These calculated values have been blurred a little, so none is exact

wurtzite GaN in P63mc, B at a site normally held by Ga adjacent to a single H interstitial by approximate HSE06 -> binding energy (positive if they attract) (between neutral defects) 1.33 eV
ferroelectric orthorhombic HfO2, one Sr atom in place of a host Hf atom with substitutional Sr on the Hf site as its nearest neighbour by approximate HSE06 -> binding energy for E_F pinned at mid-gap -0.77 eV
rutile SnO2, In_Sn-Nb_Sn complex by approximate HSE06 -> binding energy of the neutral pair 2.91 eV
diamond cubic Si in Fd-3m, nearest-neighbor pair of a chromium atom at an interstitial site and substitutional indium on the silicon sublattice by approximate HSE06 -> binding energy when E_F lies at the valence band's top 0.57 eV